formula, space group, system, theory, mean lattice thermal conductivity with one isotope of each element at 300 K by the Boltzmann equation in r2SCAN [W/(m K)]
zinc polonide (ZnPo), F-43m, temperature: 300, ML-r²SCAN+rVV10, 11.0